# Properties predicted by machine learning for real and hypothetical materials (not calculations)

compound	space group	system	method	remark	result
Th2ZrSe6	C2/m	-	ML-r²SCAN+rVV10	-	minimum lattice thermal conductivity 0.339 W m-1 K-1
C15H11FN2O3S	P-1	-	ML-r²SCAN with spin–orbit coupling	-	spin-splitting parameter α of the conduction band 0.0000 eV Å
NbMnSb	I4/mmm	-	ML-DFT (r2SCAN)	-	unsigned degree of spin polarisation at EF 0.6 %
bismuth antimonate (BiSbO₄)	C2/c	tin replacing bismuth, growth conditions giving the lowest defect formation energy	ML-r²SCAN with HSE06 band edges	further charges may be stable	defect formation energy at the valence band maximum (q = +1) 0.03 eV
KAu₄In₆	P6̄m2	-	ML-DFT (r2SCAN)	-	elastic tensor component C13 51 GPa
Ca₄Nb₂OS₁₀	Pca2₁	-	ML-r²SCAN with spin–orbit coupling	-	α (VB spin splitting) 0.0649 eV Å
Na₂LuMoO₄(PO₄)	Ibca	-	ML-DFT (r2SCAN)	-	hole density-of-states effective mass 14.3 m_e
Cs3Cu2Br6	I4/mmm	-	ML-DFT (r2SCAN)	-	elastic tensor component C13 11 GPa
NaAlO2	P63/mmc	-	ML-hybrid DFT (HSE06)	-	RI 1.68
Pm-3m Cu3Au(110) on I-42d CuGaS2(110)	-	-	ML-r²SCAN+rVV10	-	interface dipole -0.49 eV
Cs2RbAl3Si3	P63/mcm	-	ML-DFT (r2SCAN)	-	longitudinal elastic wave velocity (vl) 4.45 km s⁻¹
PZT 25/75 (Pb₄ZrTi₃O₁₂)	I4mm	-	ML-r²SCAN+rVV10	-	mass density 7.95 g/cm^3
RuOHg₂	C2/m	-	ML-r²SCAN+rVV10	-	elastic tensor component C12 52 GPa
SrSnCuGe₂	I4̄m2	-	ML-DFT (r2SCAN)	-	elastic tensor component C12 49 GPa
ZrPdSi₂	Cmcm	-	ML-DFT (r2SCAN)	-	cohesive energy (E_coh) 5.50 eV per atom
Sr2Y6Ge13N18O10	C2	-	ML-r²SCAN shifted to the HSE06 gap	-	long-wavelength refractive index 2.07
NiV₁₅Si₈O₅₆	R3	-	ML-DFT (r2SCAN)	-	frequency of the strongest IR mode 826 cm⁻¹
Mg₃Te₂Se	Immm	-	ML-r²SCAN+rVV10	-	conduction-band density-of-states effective mass 0.39 m_e
Ca5Al2P6	Pbam	at 300 K	ML-r²SCAN+rVV10	-	median group velocity of heat-carrying phonons 3.53 km s⁻¹
zirconium monofluoride (ZrF)	Pm3̄m	-	ML-DFT (r2SCAN)	-	magnetic moment per atom 0.000 μ_B/atom
Ba₂H₂₅C₃₃N₇	P2	-	ML-r²SCAN+rVV10	-	hole density-of-states effective mass 7.4 m_e
Y₄Rh₁₂P	Im3̄m	-	ML-DFT (r2SCAN)	-	imaginary dielectric function ε2 (interband only) at 0.75 eV 56
HfAl₂Zn₉	P4₂/nnm	-	ML-DFT (r2SCAN)	-	absorptive part ε2 of the interband dielectric function averaged from 800 to 2500 nm 63.4
NaC2AsH6Se2	C2/c	-	ML-r²SCAN shifted to the HSE06 gap	-	limiting efficiency of a 0.5-micrometre-thick solar cell based on the direct absorption spectrum 2.4 %